These calculated values have been blurred a little, so none is exact

| formula | system | theory | binding energy with pair and constituents neutral [eV] |
|---|---|---|---|
| wurtzite GaN | nearest-neighbor pair of a N interstitial and As in place of one N atom | approximate HSE06 | -0.04 |